Output of a DFT surrogate for known or invented materials

| Formula | Functional | Remark | Result |
|---|---|---|---|
| amorphous Hf0.85Ta0.08Si0.07O2.04 | ML-r2SCAN with HSE06's shift | a learned potential made the glass; this method failed a lab check | predicted Tauc gap energy ET 5.22 eV |
| lithium in silver at 800 K | ML-r2SCAN | - | GB segregation free energy -0.09 eV |